ML estimates

Within ML-r²SCAN, amorphous S29Bi35Mg36 (remark: a learned potential made the glass; the modulus is about 15% above a fully relaxed glass's) is found to have a Young's modulus of 41.9 GPa.
Within ML-r2SCAN+U, Co17O24 [Cm] is found to have a bulk modulus of 192 GPa.